Surrogate-model predictions

Within estimated r²SCAN+rVV10, Hf2N2S(01-11) with a ruthenium(10-10) overlayer (remark: this method failed a lab check: work of separation) is found to have a work of separation W_sep of 2.4 J m-2.
Within estimated r²SCAN+rVV10, F-43m ScPdSb(110) on Fd-3m Si(110) is found to have a work of separation W_sep of 2.14 J m-2.
P-3m1 HfS2(0001) on Pnma NdGaO3(110) was studied in estimated r²SCAN+rVV10, where its work of separation W_sep equals 0.45 J m-2.
SmSI(0001) with a platinum disulfide (0001) overlayer was studied in estimated r²SCAN+rVV10, where its work of separation W_sep equals 0.2 J m-2.
Within estimated r²SCAN+rVV10, ruthenium(10-11) with an aluminum diboride (10-12) overlayer is found to have a work of separation W_sep of 4.6 J m-2.
Within estimated r²SCAN+rVV10, SmRh(100) with a ruthenium(0001) overlayer is found to have a work of separation W_sep of 4.33 J m-2.
Within estimated r²SCAN+rVV10, La2GeI2(0001) with a lead chloride (001) overlayer is found to have a work of separation W_sep of 0.25 J m-2.
Within estimated r²SCAN+rVV10, molybdenum diselenide (0001) with a chromium monoboride (010) overlayer (remark: this method failed a lab check: work of separation) is found to have a work of separation W_sep of 1.92 J m-2.
Within estimated r²SCAN+rVV10, VNi3(001) with a copper dialuminide (110) overlayer is found to have a work of separation W_sep of 4.29 J m-2.
Within estimated r²SCAN+rVV10, boron(01-12) with a zinc thioaluminate (100) overlayer is found to have a work of separation W_sep of 2.9 J m-2.
nickel monoaluminide (110) in contact with yttrium disilicate (111) was studied in estimated r²SCAN+rVV10 (remark: this method failed a lab check: a work of adhesion's change between two substrates), where its work of separation W_sep equals 0.93 J m-2.
rhodium monotelluride (10-10) with a nickel monoaluminide (110) overlayer was studied in estimated r²SCAN+rVV10, where its work of separation W_sep equals 1.91 J m-2.
Li2CeN2(0001) with a zinc-blende boron nitride (110) overlayer was studied in estimated r²SCAN+rVV10, where its work of separation W_sep equals 1.11 J m-2.
Within estimated r²SCAN+rVV10, platinum diselenide (0001) with a ZrW2(100) overlayer is found to have a work of separation W_sep of 2.82 J m-2.
Within estimated r²SCAN+rVV10, NdZn(110) with a BaAg2(011) overlayer is found to have a work of separation W_sep of 1.36 J m-2.
tricalcium tungstate (001) with a SrNbO3(010) overlayer was studied in estimated r²SCAN+rVV10 (remark: this method failed a lab check: work of separation), where its work of separation W_sep equals 2.92 J m-2.
TiIr3(100) with a thorium monoselenide (100) overlayer was studied in estimated r²SCAN+rVV10, where its work of separation W_sep equals 3.45 J m-2.
Within estimated r²SCAN+rVV10, nickel disilicide (111) with a titanium digermanide (010) overlayer is found to have a work of separation W_sep of 1.76 J m-2.
Within estimated r²SCAN+rVV10, Hf3Si2(111) with a dinickel boride (101) overlayer is found to have a work of separation W_sep of 4.39 J m-2.
vanadium diboride (10-11) with a zirconium tritelluride (001) overlayer was studied in estimated r²SCAN+rVV10, where its work of separation W_sep equals 0.96 J m-2.
P63/mmc Hf(10-11) on Fd-3m Si(111) was studied in estimated r²SCAN+rVV10 (remark: this method failed a lab check: work of separation), where its work of separation W_sep equals 3.53 J m-2.
Within estimated r²SCAN+rVV10, silica(001) [I-42d] with a Ba3SnO(100) overlayer (remark: this method failed a lab check: work of separation) is found to have a work of separation W_sep of 2.19 J m-2.
C2/m Ni3Sn4(20-1) on P63/mmc PtSn(10-11) was studied in estimated r²SCAN+rVV10, where its work of separation W_sep equals 2.33 J m-2.
Within estimated r²SCAN+rVV10, Sr3Sn2O7(100) with a silver bromide (100) overlayer is found to have a work of separation W_sep of 0.97 J m-2.